In0.1875Ga0.8125As0.625P0.375/Al0.375Ga0.625As0.75P0.25 heterojunction, (001) orientation, at the in-plane lattice constant of GaAs by ML-HSE06 + spin-orbit coupling (remark: this method failed a lab check) → electron barrier from the first layer into the second 0.28 eV
Ga0.375In0.625P/indium phosphide heterojunction, (001) orientation, at the in-plane lattice constant of Ge0.875Sn0.125 by ML-HSE06 + spin-orbit coupling (remark: this method failed a lab check) → electron barrier from the first layer into the second -0.15 eV